Estimates, from a fitted model

# ML-estimated lattice parameter a [Angstrom]; ML-estimated room-temperature thermal conductivity [W m⁻¹ K⁻¹]; ML-estimated formation enthalpy per atom [eV per atom]; ML-estimated Debye temperature Θ_D [kelvins]
EuAsNi2 (space group P63/mmc) is 4.30, 12, -0.72, 243
Rh2Mn1.32Sn0.68 (space group Fm-3m) is 5.65, 27, -0.51, 311
Sc15Nd2Ge2 (space group R-3m) is 8.8, 2.0, -0.38, 308
Ga2Ca3Si3S12 (space group Ia-3d) is 10.5, 1.7, -1.4, 363
Hg4NaP3 (space group R-3m) is 4.88, 1.5, -0.10, 154
Ni0.1Co1.9B (space group I4/mcm) is 6.29, 19, -0.26, 559
Li3Sr0.83Ca0.17MnN3 (space group R-3) is 6.17, 3.4, -0.73, 508
Ta2NiCo3O9 (space group P-3c1) is 5.21, 2.9, -2.1, 445